| Compound | Symmetry | Method | Elastic constant (C33) [GPa] |
|---|---|---|---|
| rhombohedral Li<sub>15</sub>ThSc<sub>3</sub>P<sub>13</sub> | R-3m | ML-r²SCAN+rVV10 | 121 |
| tetragonal Fe<sub>6</sub>RhAl | P4/mmm | ML-r2SCAN meta-GGA | 236 |
| trigonal CrNb<sub>6</sub>Sn<sub>6</sub> | P3m1 | ML-r2SCAN meta-GGA | 221 |
| triclinic Ba<sub>2</sub>Y<sub>4</sub>In<sub>4</sub>Pd<sub>3</sub>Pt<sub>3</sub> | P1 | ML-r2SCAN meta-GGA | 103 |
| tetragonal Zn<sub>4</sub>Ag<sub>3</sub>Ge | P4/mmm | ML-r2SCAN meta-GGA | 105 |
| tetragonal CaCd<sub>4</sub>F<sub>10</sub> | I4/mmm | ML-r2SCAN meta-GGA | 152 |
| Ta4PdGe3 | Pmm2 | ML-r2SCAN meta-GGA | 321 |
| monoclinic Ca<sub>4</sub>Al<sub>4</sub>IrAu<sub>7</sub> | C2/c | ML-r2SCAN meta-GGA | 131 |
| monoclinic Ti(NbO<sub>4</sub>)F | C2/c | ML-r2SCAN meta-GGA | 262 |
| orthorhombic Li<sub>2</sub>PdH<sub>3</sub> | Cmmm | ML-r2SCAN meta-GGA | 115 |
| monoclinic Ba<sub>3</sub>NaSbO<sub>6</sub> | Pm | ML-r2SCAN meta-GGA | 148 |
| orthorhombic Sc<sub>2</sub>FeNi<sub>2</sub>Ag<sub>3</sub> | Cmcm | ML-r2SCAN meta-GGA | 159 |
| triclinic ZrZnCdGaSbW | P-1 | ML-r2SCAN meta-GGA | 163 |
| monoclinic ScNbF<sub>7</sub> | C2/m | ML-r²SCAN+rVV10 | 94 |
| monoclinic ZnInGaS<sub>4</sub> | P2<sub>1</sub>/m | ML-r²SCAN+rVV10 | 80 |
| tetragonal HfTi<sub>2</sub>Ag<sub>4</sub>Sb<sub>4</sub> | I-42m | ML-r2SCAN meta-GGA | 121 |
| Ti3Zn2Ga4 | C2/m | ML-r2SCAN meta-GGA | 222 |
| tetragonal LaYSbSn | P4mm | ML-r2SCAN meta-GGA | 111 |
| tetragonal CaZr<sub>3</sub>TiFe<sub>2</sub>C<sub>6</sub> | I4/mmm | ML-r2SCAN meta-GGA | 344 |
| monoclinic Y<sub>3</sub>Hf<sub>5</sub>Ge<sub>3</sub>B<sub>2</sub> | C2 | ML-r2SCAN meta-GGA | 199 |
| SmZn5Fe3Ni2 | P63/mmc | ML-r2SCAN meta-GGA | 206 |
| tetragonal PtGa<sub>4</sub>Al | I4/mcm | ML-r2SCAN meta-GGA | 203 |
| tetragonal CsSeH | P4bm | ML-r²SCAN+rVV10 | 24 |
| hexagonal CaCo<sub>18</sub>Ge<sub>2</sub>B<sub>4</sub>O | P-62m | ML-r2SCAN meta-GGA | 296 |
| SrTi7V7InIr42 | R-3m | ML-r2SCAN meta-GGA | 495 |
| La3Y2Sc5B10O30 | Cm | ML-r2SCAN meta-GGA | 229 |
| Sr2RhC2 | P-3m1 | ML-r2SCAN meta-GGA | 231 |
| tetragonal Ba<sub>2</sub>Sn<sub>2</sub>NP | P4mm | ML-r²SCAN+rVV10 | 88 |
| orthorhombic LaPdCuIn<sub>5</sub> | Imm2 | ML-r2SCAN meta-GGA | 116 |
| rhombohedral Ta<sub>13</sub>S<sub>24</sub> | R-3 | ML-r2SCAN meta-GGA | 107 |
| triclinic NbMoPt<sub>6</sub> | P1 | ML-r2SCAN meta-GGA | 426 |
| triclinic Y<sub>3</sub>Mn<sub>2</sub>Ge<sub>4</sub> | P-1 | ML-r2SCAN meta-GGA | 172 |